Surrogate-model predictions for real and hypothetical materials (not calculations):

ML-r²SCAN gives a (112)-oriented Ca3ZnInCo3 surface [No. 140] a surface energy of 0.9 J/m². ML-r²SCAN predicts that a (201)-oriented VZr5N3 surface [No. 65] has a surface energy of 2.0 J/m². ML-r2SCAN+rVV10 gives CsC(NO3)Br2 [P63/mmc] a mean electron mass of 5 electron masses. ML-r²SCAN gives the (100) surface of Ca3Gd2Be9Si6As18 [Imm2] an ionization potential of 4.7 eV. ML-r2SCAN+rVV10 gives a two-layer MnSnF4 slab (remark: this method failed a lab check) a work of separation of 0.36 J/m². ML-r²SCAN gives an isolated Pt solute atom in Fe [No. 229] a heat of solution from its element of -0.3 eV. ML-r2SCAN+rVV10 predicts that Hf2Se3S3 [No. 6] (calculated at 300 K) has an isotopically pure lattice thermal conductivity of 9 W/(m K). ML-r²SCAN gives crystalline Ti3AlN4 on amorphous HfSiO4 with 4.5 O/nm² between them (remark: a learned potential made the glass; this method failed a lab check) an effective work function of 5.2 eV. ML-r2SCAN+U gives Co3V(PO4)4 [No. 6] a hole mass of 8 m_e. ML-r2SCAN with HSE06's shift gives amorphous Sb32Ge11Te48Se9 (remark: a learned potential made the glass; this method failed a lab check) an estimated Tauc gap of 0.7 eV. ML-r²SCAN gives ZrS [No. 62] an energy of formation of -1.8 eV per atom. ML-r²SCAN gives the (11-20) surface of CrZn3 [P63/mmc] a work function of 4.4 eV.